rhombohedral BaCa2Ta2O8 (space group R-3m, #166) was studied in ML-r2SCAN meta-GGA, where its electron effective mass equals 0.69 m₀.
rhombohedral FrPtCl3 (space group R3m, #160) was studied in ML-r2SCAN+rVV10, where its electron effective mass equals 1.21 m₀.
Within ML-r2SCAN+rVV10, C28H28V2O4 (space group P-1) is found to have an electron effective mass of 12.5 m₀.
Within ML-r2SCAN+rVV10, orthorhombic Fr2KGaP2 (space group Ibam, #72) is found to have an electron effective mass of 0.216 m₀.